A fitted model's guesses for known or invented materials.

Compound  Symmetry  Functional  Bulk modulus B [GPa]
SrCa2Rh4Si4  I4mm  ML-r2SCAN  80
Y6Mn4Al3Si4  P-1, triclinic  ML-r2SCAN  78
Mg14MnBi  P-6m2, hexagonal  ML-PBEsol  41.2
Cd4ZnS5  Cmc21  ML-r2SCAN  64
Ti3Si4Ni4Ge12Rh  C2/m, monoclinic  ML-r2SCAN  129
Mn6O5F7  P1  ML-r2SCAN+U  117
YBi6Se2  R-3c, rhombohedral  ML-r2SCAN+rVV10  33.9
HfTaSn  I4/mmm, tetragonal  ML-r2SCAN  141
Li2Ta5Os3Ir3Ge2Sn3  C2  ML-r2SCAN  205
Pm4Zn5Au5  Ibam  ML-r2SCAN  88
CaBiSe2Br  Pna21  ML-r2SCAN+rVV10  31.5
Ca2Ac4Ga5B15O38  Cc, monoclinic  ML-r2SCAN  140